Surrogate-model predictions.

Q: What does ML-r2SCAN+rVV10 with HSE06 band edges give for As on Si's site in Ca2SiSe4 in Pnma (remark: further charges may be stable)?
A: The (+1/0) charge transition level above the VBM is 1.7 eV.

Q: What does ML-PBEsol with spin–orbit coupling give for La4SbPTe2 in P2/m, monoclinic?
A: The intrinsic resistivity at 300 K is 30 μΩ·cm.

Task: estimate the ML-r2SCAN result for manganese silicide (211) in Pnma, orthorhombic.
Answer: specific surface energy 1.7 J/m^2

Q: What does ML-r2SCAN+rVV10 give for SrAg2SnSe2S2 in P-1, triclinic (remark: without LO-TO splitting)?
A: The top zone-centre optical mode is 345 cm⁻¹.